# Learned estimates of DFT results for possibly hypothetical materials (not first-principles results)

Calculations on TaSc$_4$Al$_5$ in P4/mmm with ML-r²SCAN yield an α$_s$ (opaque sample) of 44 %. Calculations on YPdSc$_6$ in Amm2 with ML-r²SCAN yield an α$_s$ (opaque sample) of 45 %. With ML-r²SCAN, we obtain for TiPt2Ir in Amm2 an α$_s$ (opaque sample) of 39 %. Calculations on Y$_4$Mg$_3$Co$_2$ in P2/m with ML-r²SCAN yield an α$_s$ (opaque sample) of 41 %. With ML-r²SCAN, we obtain for Np$_2$Al$_3$Sn in R-3m an α$_s$ (opaque sample) of 41 %. Calculations on Mg$_8$Zn$_4$CuNi in Cmme with ML-r²SCAN yield an α$_s$ (opaque sample) of 19 %. With ML-r²SCAN, we obtain for Cu6CeO8I in Fm-3m an α$_s$ (opaque sample) of 72 %. With ML-r²SCAN, we obtain for MgZrRhPd in F-43m an α$_s$ (opaque sample) of 41 %. With ML-r²SCAN+rVV10, we obtain for BaMo$_2$Sb$_2$ in I4/mmm an α$_s$ (opaque sample) of 55 %. Calculations on Mg14AgAl in P4/m with ML-r²SCAN yield an α$_s$ (opaque sample) of 11 %. With ML-r²SCAN, we obtain for La$_4$PtAl in C2/c an α$_s$ (opaque sample) of 36 %. With ML-r²SCAN, we obtain for Nb4CoBi2Sb2 in P-31m an α$_s$ (opaque sample) of 46 %. With ML-r²SCAN, we obtain for La$_2$ZnAu$_6$Ge in C2/m an α$_s$ (opaque sample) of 36 %. With ML-r²SCAN, we obtain for CeRh$_4$B$_4$ in P4$_2$/nmc an α$_s$ (opaque sample) of 43 %. With ML-r²SCAN, we obtain for LaGa$_3$CoNi$_4$ in I4/mmm an α$_s$ (opaque sample) of 39 %. Calculations on Ca$_4$Au$_2$As in I4/mmm with ML-r²SCAN yield an α$_s$ (opaque sample) of 55 %. With ML-r²SCAN, we obtain for Zr$_6$IrRh$_5$ in Cmmm an α$_s$ (opaque sample) of 38 %. With ML-r²SCAN, we obtain for TcNi$_7$ in Im-3m an α$_s$ (opaque sample) of 28 %. With ML-r²SCAN, we obtain for PdZn3 in Pmmn an α$_s$ (opaque sample) of 25 %. With ML-r²SCAN, we obtain for Sr$_2$Hg$_4$ZnAl$_3$ in P-4m2 an α$_s$ (opaque sample) of 36 %. With ML-r²SCAN, we obtain for GaZr2Ni9 in P4/mmm an α$_s$ (opaque sample) of 39 %. Calculations on ZrTa$_2$W in P4/mmm with ML-r²SCAN yield an α$_s$ (opaque sample) of 36 %. With ML-r²SCAN, we obtain for TiC$_5$Ge$_2$ in P-4m2 an α$_s$ (opaque sample) of 61 %. Calculations on Mn$_5$ZnGa$_3$Co$_9$ in P4/mmm with ML-r²SCAN yield an α$_s$ (opaque sample) of 46 %. Calculations on Mg$_4$CaAu$_5$ in P4/mmm with ML-r²SCAN yield an α$_s$ (opaque sample) of 17 %. With ML-r²SCAN, we obtain for Mg$_6$PtTe in P-4m2 an α$_s$ (opaque sample) of 34 %. Calculations on TaRh$_3$Zn$_2$ in P4/mmm with ML-r²SCAN yield an α$_s$ (opaque sample) of 45 %. Calculations on ordered ScMg$_{0.25}$Zn$_{0.75}$ in P4/mmm with ML-r²SCAN yield an α$_s$ (opaque sample) of 45 %. With ML-r²SCAN, we obtain for Si$_2$Rh$_5$P in Pbam an α$_s$ (opaque sample) of 46 %. Calculations on Nb3Ag3S7 in P1 with ML-r²SCAN yield an α$_s$ (opaque sample) of 67 %. With ML-r²SCAN, we obtain for Hf$_2$Rh$_2$Au in P4/mbm an α$_s$ (opaque sample) of 43 %. With ML-r²SCAN, we obtain for VNi$_2$Cu in P4/mmm an α$_s$ (opaque sample) of 34 %.